Surrogate-model predictions

With estimated DFT-r2SCAN, we obtain for Co migration by the interstitial mechanism in Y2O3 [Ia-3] (bixbyite, charge -1) a migration barrier of 1.22 eV. Calculations on Fe hopping between interstitial positions in α-quartz SiO2 (triply positive) with surrogate DFT-r2SCAN yield a migration barrier of 0.25 eV. Calculations on Ge hopping between interstitial positions in θ-Al2O3 (doubly negative) with ML-DFT-r2SCAN yield a migration barrier of 0.68 eV.